# ML estimates for real and hypothetical materials

With ML-r2SCAN with HSE06 band edges, we obtain for AlGaN2(10-10) covered by PdCu (remark: this method failed a lab check) an electron barrier of 2.31 eV. Calculations on ScSi on AlGaN2(0001) with ML-r2SCAN with HSE06 band edges (remark: this method failed a lab check) yield an electron barrier of 0.82 eV. With ML-r2SCAN with HSE06 band edges, we obtain for TaPd3 on Ge(111) (remark: this method failed a lab check) an electron barrier of 0.62 eV. With ML-r2SCAN with HSE06 band edges, we obtain for 4H-SiC(000-1) covered by OsO2 (remark: this method failed a lab check) an electron barrier of 1.63 eV. With ML-r2SCAN with HSE06 band edges, we obtain for β-Ga2O3(100) covered by Pt2Si (remark: this method failed a lab check) an electron barrier of 0.61 eV. With ML-r2SCAN with HSE06 band edges, we obtain for Hf2Cu on SiGe(001) (remark: this method failed a lab check) an electron barrier of 0.48 eV. With ML-r2SCAN with HSE06 band edges, we obtain for Ge(100) covered by HfN (remark: this method failed a lab check) an electron barrier of 0.64 eV. Calculations on SiGe(100) covered by CaPb3 with ML-r2SCAN with HSE06 band edges (remark: this method failed a lab check) yield an electron barrier of 0.46 eV. Calculations on 3C-SiC(100) covered by Mg with ML-r2SCAN with HSE06 band edges (remark: this method failed a lab check) yield an electron barrier of 0.35 eV. With ML-r2SCAN with HSE06 band edges, we obtain for β-Ga2O3(100) covered by Sc3RuC4 (remark: this method failed a lab check) an electron barrier of 0.00 eV. With ML-r2SCAN with HSE06 band edges, we obtain for SiGe(100) covered by ZrB2 (remark: this method failed a lab check) an electron barrier of 0.59 eV. With ML-r2SCAN with HSE06 band edges, we obtain for 3C-SiC(100) covered by NbIr (remark: this method failed a lab check) an electron barrier of 0.64 eV.